Rough figures, taken from calculations and perturbed at random

According to approximate HSE06, the first-neighbour pair formed by Ti on the In sublattice and Ga on the In sublattice in bixbyite In2O3 has a binding energy when E_F lies at mid-gap of 0.03 eV.

According to approximate HSE06, a single H interstitial paired with Sn occupying one Ga site at nearest-neighbour distance in InGaZnO4 (P2/m) (an ordered alloy) has a binding energy (positive if they attract) (Fermi level at the conduction band's bottom) of -0.04 eV.

At the approximate HSE06 level, C on the N site next to P replacing a N atom in wurtzite GaN (P63mc) shows a binding energy (positive if they attract) (C_N(-1) + P_N(0) → C_N–P_N(-1)) of -0.24 eV.

According to approximate HSE06, an extra, interstitial hydrogen atom beside carbon in place of one oxygen atom in monoclinic ZrO2 has a complex binding energy for total charge -1 of 1.76 eV.